Properties predicted by machine learning for possibly hypothetical materials (not calculations)

ML-r2SCAN+U run on F4FeRb (Pmmn), (102) surface, from the bulk band edges finished: ionization energy = 8.03 eV
ML-HSE06 + SOC run on InAs0.375P0.625–In0.6875Ga0.3125As0.6875P0.3125 heterointerface grown on GaAs(001) (remark: this method failed a lab check) finished: electron barrier from the first layer into the second = -0.03 eV
ML-r2SCAN+U run on Nd3O12Ti4 (Pnma) finished: bulk modulus = 180 GPa
ML-r2SCAN+rVV10 run on Li (110)/matlockite-structured LaOBr (001) interface (remark: this method failed a lab check) finished: work of separation = 0.30 J/m²